Estimates, from a fitted model

For each compound: ML-estimated melting point T_m [kelvin]; ML-estimated highest phonon frequency [THz]
orthorhombic ordered Cs0.75Li0.25Sn (Cmcm) is 782 10.0
SnCl4 is 290 12.0
rhombohedral Na8HfO6 (R-3) is 1463 15.7
CaPbO3 is 1709 17.7
PbBr4 is 394 6.75
Yb5Sn3 is 1583 4.85
Rb0.26Cs0.74Cl is 890 3.75
Ba2CrClO3 is 1756 18.6
Cs2Se is 919 3.06
MnMoO6Se is 978 29.1
LiSe is 896 10.9
Ca10Ga2Te3O22 is 1996 22.4
HoSc3GeO8 is 2115 23.4
K8TiO6 is 1127 16.0
Li3W2 is 1166 12.6
Rb3SmBr6 is 1002 5.26